Ag$_2$BaTe$_2$ in No. 164, (0001) facet, from the bulk band edges / ML-DFT-HSE06 / ionization potential (IP): 5.3 eV